Estimated by a model fitted to DFT

[surrogate r2SCAN+rVV10] YRh2(100) (Fd-3m)/W(110) (Pm-3n) interface: ideal work of separation = 4.49 J/m^2
[surrogate r2SCAN+rVV10] TiSi2(001) (Fddd)/Co2FeGa(100) (Fm-3m) interface: ideal work of separation = 4.14 J/m^2
[surrogate r2SCAN+rVV10] Os(0001) coating on TiSi-terminated Ti5Si3(10−11) (remark: this method has passed no lab check, and failed one on pairs that react): ideal work of separation = 4.23 J/m^2
[surrogate r2SCAN+rVV10] NbP(001) (I4_1md)/Cs(100) (Im-3m) interface: ideal work of separation = 0.77 J/m^2
[surrogate r2SCAN+rVV10] NdZn(111) (Pm-3m)/Cs(100) (Im-3m) interface: ideal work of separation = 0.71 J/m^2
[surrogate r2SCAN+rVV10] TiSi(210) (Pnma)/TaAs(001) (I4_1md) interface: ideal work of separation = 4.08 J/m^2
[surrogate r2SCAN+rVV10] Ta(110) coating on B-terminated MoB2(0001) (remark: this method has passed no lab check, and failed one on pairs that react): ideal work of separation = 6.12 J/m^2
[surrogate r2SCAN+rVV10] Na2S(111) (Fm-3m)/SrP(10-10) (P-62m) interface: ideal work of separation = 0.6 J/m^2
[surrogate r2SCAN+rVV10] Li(110) (Im-3m)/PrCd(100) (Pm-3m) interface: ideal work of separation = 1.37 J/m^2
[surrogate r2SCAN+rVV10] Sb(0001) coating on NaF(110) (remark: this method failed a lab check: a work of adhesion's change between two substrates): ideal work of separation = 0.2 J/m^2
[surrogate r2SCAN+rVV10] W(100) (Im-3m)/WTe2(001) (Pmn2_1) interface: ideal work of separation = 1.92 J/m^2
[surrogate r2SCAN+rVV10] I4/mmm TiAl3(101) on P4/mbm Hf3Si2(110): ideal work of separation = 3.95 J/m^2
[surrogate r2SCAN+rVV10] P63mc CdSe(0001)A on R-3c Al2O3(0001): ideal work of separation = 0.61 J/m^2
[surrogate r2SCAN+rVV10] Nb5N6(0001) (P6_3/mcm)/Cs2GeF6(111) (Fm-3m) interface (remark: this method failed a lab check: work of separation): ideal work of separation = 0.81 J/m^2
[surrogate r2SCAN+rVV10] TiRu(110) (Pm-3m)/Ni3C(01-12) (R-3c) interface: ideal work of separation = 4.56 J/m^2
[surrogate r2SCAN+rVV10] TbZn(110) (Pm-3m)/GdScO3(110) (Pnma) interface (remark: this method failed a lab check: work of separation): ideal work of separation = 1.54 J/m^2